Machine-learning estimates, not calculations

- Ta3N5(001) [Cmcm] with a TiAl(101) [P4/mmm] overlayer: surrogate r2SCAN+rVV10 (remark: this method failed a lab check: work of separation) work of separation W_sep 3.12 J/m^2
- Ta2C(01-11) [P-3m1] with a Hf2Te(001) [C2/m] overlayer: surrogate r2SCAN+rVV10 work of separation W_sep 1.96 J/m^2
- SrZrO3(001) [Pnma] with a ThRh3(110) [Pm-3m] overlayer: surrogate r2SCAN+rVV10 (remark: this method failed a lab check: work of separation) work of separation W_sep 2.26 J/m^2
- MoS2(0001) [P63/mmc] with a TiAl(101) [P4/mmm] overlayer: surrogate r2SCAN+rVV10 (remark: this method failed a lab check: work of separation) work of separation W_sep 1.17 J/m^2
- InBi(001) [P4/nmm] with a NbSi2(10-10) [P6222] overlayer: surrogate r2SCAN+rVV10 work of separation W_sep 1.2 J/m^2
- YVO4(100) [I41/amd] with a Bi2Se3(0001) [R-3m] overlayer: surrogate r2SCAN+rVV10 work of separation W_sep 0.29 J/m^2
- CdTe(110) [F-43m] with a Zr5Si3(10-10) [P63/mcm] overlayer: surrogate r2SCAN+rVV10 (remark: this method failed a lab check: work of separation) work of separation W_sep 1.86 J/m^2
- La2O2Te(102) [I4/mmm] with a TaGe2(10-10) [P6222] overlayer: surrogate r2SCAN+rVV10 (remark: this method failed a lab check: work of separation) work of separation W_sep 1.33 J/m^2
- Fm-3m Ag(111) on I4/mmm Y2BiO2(101): surrogate r2SCAN+rVV10 work of separation W_sep 1.01 J/m^2
- Pd(111) on MoSi-ended Mo3Si(001) (A15 structure): surrogate r2SCAN+rVV10 (remark: this method has passed no lab check, and failed one on pairs that react) work of separation W_sep 4.56 J/m^2
- WSi2(001) [I4/mmm] with a V2AlC(10-10) [P63/mmc] overlayer: surrogate r2SCAN+rVV10 work of separation W_sep 2.53 J/m^2
- Be(10-11) [P63/mmc] with an YB2(11-20) [P6/mmm] overlayer: surrogate r2SCAN+rVV10 work of separation W_sep 2.5 J/m^2
- Sb2S3(100) [Pnma] with a PtSn2(110) [Fm-3m] overlayer: surrogate r2SCAN+rVV10 (remark: this method failed a lab check: work of separation) work of separation W_sep 0.38 J/m^2
- Sn(100) [I41/amd] with a Pt3Si(11-1) [C2/m] overlayer: surrogate r2SCAN+rVV10 work of separation W_sep 2.46 J/m^2
- CoCr2O4(100) [Fd-3m] with a Pb(110) [Fm-3m] overlayer: surrogate r2SCAN+rVV10 (remark: this method failed a lab check: work of separation) work of separation W_sep 1.36 J/m^2
- Y2BiO2(001) [I4/mmm] with a WP2(021) [Cmc21] overlayer: surrogate r2SCAN+rVV10 work of separation W_sep 2.84 J/m^2
- Cs2TeBr6(100) [Fm-3m] with a CsPbF3(100) [Pm-3m] overlayer: surrogate r2SCAN+rVV10 work of separation W_sep 0.22 J/m^2
- Fm-3m CoSi2(111) on R-3m CdCl2(0001): surrogate r2SCAN+rVV10 (remark: this method failed a lab check: work of separation) work of separation W_sep 0.34 J/m^2
- Im-3m Cs(111) on P-6m2 MoC(10-11): surrogate r2SCAN+rVV10 work of separation W_sep 0.68 J/m^2
- BaMoO3(100) [Pm-3m] with a NbRu(101) [P4/mmm] overlayer: surrogate r2SCAN+rVV10 work of separation W_sep 3.07 J/m^2
- TlCl(110) [Pm-3m] with a Pd3B(001) [Pnma] overlayer: surrogate r2SCAN+rVV10 (remark: this method failed a lab check: work of separation) work of separation W_sep 0.99 J/m^2
- AgAlO2(10-10) [P63/mmc] with an IrSi(010) [Pnma] overlayer: surrogate r2SCAN+rVV10 (remark: this method failed a lab check: work of separation) work of separation W_sep 2.6 J/m^2
- KN3(112) [I4/mcm] with a ZrSi2(021) [Cmcm] overlayer: surrogate r2SCAN+rVV10 (remark: this method failed a lab check: work of separation) work of separation W_sep 0.43 J/m^2
- KNdS2(0001) [R-3m] with an YCu5(10-10) [P6/mmm] overlayer: surrogate r2SCAN+rVV10 (remark: this method failed a lab check: work of separation) work of separation W_sep 0.55 J/m^2